# Output of a DFT surrogate for possibly hypothetical materials (not simulated directly)

[ML-r2SCAN] ORuTi2(102) (P4/nmm): work function = 3.80 eV
[ML-r2SCAN+rVV10] amorphous Ti58La23Al9Nb10 oxide (remark: a learned potential made the glass): Young's modulus = 107 GPa
[ML-r2SCAN, from the Fermi surface] AlCZr2 (P6_3/mmc): mean plasma frequency = 3.99 eV
[ML-r2SCAN+rVV10] Ca6Zn23 (Fm-3m): energy of formation = -0.27 eV/atom
[ML-r2SCAN+rVV10 with HSE06 band edges] Td-MoTe2–monolayer platinum ditelluride interface (remark: this method failed a lab check): electron barrier = 0.85 eV
[ML-r2SCAN] PZr8(114) (I4/mmm): surface energy = 1.69 J/m2
[ML-r2SCAN+rVV10 with HSE06 band edges] copper(111)–monolayer tungsten disulfide interface (remark: this method failed a lab check): electron barrier = 0.56 eV
[ML-PBEsol] Au4Ba3In7(110) (C2/m): work function = 3.18 eV
[an ML model of a dielectric-dependent hybrid + SOC] BaSnO3/LaYO3 on Ba0.5Pb0.5TiO3(001) (remark: this method failed a lab check): hole barrier from the first layer into the second = -0.73 eV
[ML-HSE06] BaCo2F7 (Cm): predicted band gap = 2.07 eV
[ML-RPBE] NiOs3P3(410) (Pnma): adsorption energy of OH by RPBE = -0.27 eV
[ML-r2SCAN] Sc25Sr11.9La5.5O57.6 glass (remark: a learned potential made the glass): static dielectric constant = 18.3
[ML-r2SCAN] C2HfSeSi12TiY20 (P1) (remark: without LO-TO splitting): top optical phonon = 446 cm-1
[ML-r2SCAN] CuO4PtSr (Imma): hole mass = 2.96 m_e
[ML-r2SCAN+U] BaF6LiSc (Fmmm): mean electron mass = 16.3 m_e
[ML-r2SCAN] MgN4ScTa2 (P-1): shear modulus = 182 GPa
[ML-HSE06] Al4C3 (R-3m), Al_C defect (remark: further charges may be stable): transition level above valence band (+1/0) = 0.74 eV
[ML-r2SCAN+rVV10 with HSE06 band edges] sodium fluoride (100) (Fm-3m)/Rb2PtS2(013) (Immm) junction: valence offset (film less substrate) = -4.89 eV
[ML-r2SCAN+rVV10] B3S6Sc (P31c) (remark: without LO-TO splitting): top optical phonon = 903 cm-1
[ML-r2SCAN+rVV10 with HSE06 band edges] interface between platinum(111) and orthorhombic perovskite-structured lanthanum gallate (010): electron barrier = 3.34 eV
[ML-r2SCAN+U] La2MgMnO8Sr2 (P4/mmm): mean electron mass = 0.67 m_e
[ML-r2SCAN] Ag6CuPd2(001) (C2/m): work function = 4.46 eV
[ML-r2SCAN] Co6ReTa6 (R-3m): energy of formation = -0.15 eV/atom
[ML-r2SCAN] Mg2Ni3Pd4Y3Zr4 (P4/mmm): energy of formation = -0.52 eV/atom
[ML-r2SCAN+U and HSE06] NiSbF5 (C2/c): static permittivity = 9.5
[ML-r2SCAN] Au3N3Se11Y9 (Pmm2): energy of formation = -1.74 eV/atom
[ML-r2SCAN] Cd2I2NPSn (C2/m): electronic permittivity by r2SCAN = 7.21
[ML-LDA] SiTi2 (Cmmm): shear modulus = 87 GPa
[ML-r2SCAN with HSE06 band edges] ErZn12 on diamond(001) (remark: this method failed a lab check; 4f levels left out): electron barrier = 4.58 eV
[ML-r2SCAN+rVV10] Pm-3m LaZn(100) on Fm-3m ScSb(100) (remark: this method failed a lab check): work of separation = 1.70 J/m²
[ML-r2SCAN] Ag2CdS4Sn (P4_2/mmc), temperature: 300: mean lattice thermal conductivity with one isotope of each element at 300 K by the Boltzmann equation in r2SCAN = 0.79 W/(m K)
[ML-r2SCAN+rVV10 with HSE06 band edges] aluminum phosphide (110) (F-43m)/Sr2MgN2(001) (I4/mmm) junction, coincidence cell 2: valence offset (film less substrate) = -1.60 eV